ML-r2SCAN predicts that the (10-1) surface of Na2ScAlS4 [P2/m] has a specific surface energy of 0.39 J m-2.
ML-HSE06+SOC gives InAs/Hg0.0625Mg0.9375Se on InP(001) (remark: this method failed a lab check) a band offset VBM(InAs) − VBM(Hg0.0625Mg0.9375Se) of 1.68 eV.
ML-r2SCAN+rVV10 with HSE06 band edges gives a WS2(0001)/Cu2CdSnS4(001) stack a band offset VBM(WS2) − VBM(Cu2CdSnS4) of -0.25 eV.
ML-r2SCAN+rVV10 predicts that SbBr3NCl2 [Cmc2_1] has a formation energy of -0.50 eV per atom.
ML-HSE06 predicts that F at the O position in SbO(AsO4) [P2_12_12_1] (remark: further charges may be stable) has an E(0/-1) - E_VBM of 3.40 eV.
ML-HSEsol gives Cu2Hg3Ga2S2La6 [P-1] a predicted band gap of 0.00 eV.
ML-r2SCAN+rVV10 with HSE06 band edges gives a Tm2O3(110)/trigonal SiO2(10-11) stack, fit 2 (remark: 4f levels left out) a band offset VBM(Tm2O3) − VBM(SiO2) of 1.33 eV.
ML-r2SCAN+rVV10 with HSE06 band edges gives Sr3Sn2O7(100) contacted by ZrTe(10-10) (remark: this method failed a lab check) an electron barrier height of 2.63 eV.
ML-r2SCAN predicts that Pb2Sb2O7 [Fd-3m] has a formation energy of -1.39 eV per atom.
ML-r2SCAN with HSE06 band edges predicts that an O vacancy defect in Ba2ReO4 [P1] (at the allowed chemical potentials that minimize its formation energy) (remark: further charges may be stable) has a formation energy ΔEf with the Fermi level at the center of the bandgap of 1.37 eV.
ML-r2SCAN+rVV10 predicts that amorphous Zr63Bi21Ge12Hf4 oxide (remark: a learned potential made the glass) has an E-modulus of 105 GPa.
ML-r2SCAN+rVV10 predicts that C2H5KN3O4PS [P-1] has a formation energy of -0.98 eV per atom.
ML-r2SCAN with HSE06 band edges gives V on Zn's site in Cu2ZnSiSe2S2 [C2] (in the growth that favours it most) (remark: further charges may be stable) a formation energy ΔEf with the Fermi level at the center of the bandgap of 1.22 eV.
ML-r2SCAN+rVV10 gives P42/mnm IrO2(110) on I-42d CuBSe2(110) (remark: this method failed a lab check) a work of separation per unit area of 1.53 J m-2.
ML-r2SCAN+rVV10 gives glassy (Nb2O5)0.418(GeO2)0.355(ZrO2)0.227 (remark: a learned potential made the glass) a density of 4.32 g/cm3.
ML-r2SCAN+rVV10 on a learned potential's paths gives migration of the Te vacancy in Sb2O2Te [R-3m] (ion charge: -2, path: the easiest) a migration barrier of 1.03 eV.
ML-HSE06 gives a ZnTiO3(10-1) slab [P2_1/c] (from the bulk band edges) an E_vac − E_VBM of 8.09 eV.
ML-r2SCAN+D3 predicts that amorphous As18Si10Ga22S50 (remark: a learned potential made the glass) has a formation energy of -0.47 eV per atom.
ML-r2SCAN predicts that Mo2Ga2C [P63/mmc] has a predicted band gap of 0.00 eV.
ML-r2SCAN+rVV10 gives amorphous Hf46In38S16 (remark: a learned potential made the glass) a density of 10.35 g/cm3.
ML-r2SCAN gives Tl/CdSe(000-1) an interface energy of 0.03 J m-2.
ML-r2SCAN+rVV10 with HSE06 band edges gives Ba4Ta2O9(0001) contacted by LaMg(110) (remark: this method failed a lab check) an electron barrier height of 0.97 eV.
ML-r2SCAN+rVV10 predicts that MgZrGeBr2F6 [P2] has a bulk modulus of 29.3 GPa.
ML-r2SCAN predicts that the a-SiO2/a-HfO2 interface with Ba–Zr oxide interlayer (cation ratio 75:25) (remark: a learned potential made the glass; this method failed a lab check; the HfO2 is largely crystalline) has a change in threshold voltage of -1.134 V.